Estimates, from a fitted model

For each compound: ML-estimated hardness [HV]; ML-estimated average atomic volume [Å³]; ML-estimated volume modulus [gigapascals]; ML-estimated thermal conductivity k [W m⁻¹ K⁻¹]; ML-estimated enthalpy of formation [eV/atom]
Ge2As6Se9S4, 80, 26, 18, 1.07, -0.20
LuZrCrB4C2, 1800, 10.2, 200, 15.4, -0.65
magnesium germanide MgGe3 (No. 221), 290, 19.4, 61, 22.6, -0.04
Al5H9O12, 718, 7.2, 110, 7.7, -2.22
lutetium vanadium magnesium oxide LuV3MgO9, 900, 12.9, 100, 2.71, -2.87
La2Al3Zn intermetallic, 400, 23, 66, 13.1, -0.50
CoIrP, 1000, 12.1, 260, 13.1, -0.50
thallium holmium telluride Tl9HoTe6, 110, 32, 28, 0.440, -0.47
O5PSb2 (No. 15), 340, 15.3, 30, 2.23, -1.90
BInMo, 695, 14.0, 180, 27.3, -0.20
CoSbTe, 724, 21, 100, 5.4, -0.26
strontium yttrium tantalum sulfide Sr2YTaS6, 300, 23, 68, 1.08, -1.97
ZrCu5Pb2, 300, 16.0, 100, 19.7, -0.10
sodium holmium tin sulfide NaHoSnS3, 180, 24, 42, 0.93, -1.49
sodium aluminum zinc sulfide Na4Al6Zn2S13, 230, 22, 35, 1.66, -1.39
Pt3.81Rh0.19, 80, 15.0, 290, 53, 0.04